Learned estimates of DFT results for possibly hypothetical materials:

ML-r2SCAN+U and HSE06 run on V2Si11Ge11O48 [Cm] finished: magnitude of the hydrostatic piezoelectric strain constant = 0.9 pC/N
ML-GW (G₀W₀@r2SCAN) run on stillwellite-type SrBAsO5 finished: predicted band gap with SOC = 7.2 eV
ML-r2SCAN+U run on KV6Cr4GeO19 [No. 41] finished: spacing between the uppermost valence band and the next one of like spin = 0.02 eV
ML-r2SCAN shifted to the HSE06 gap run on La2BeSiO6 [No. 5] finished: Δn (long-wavelength limit) = 0.03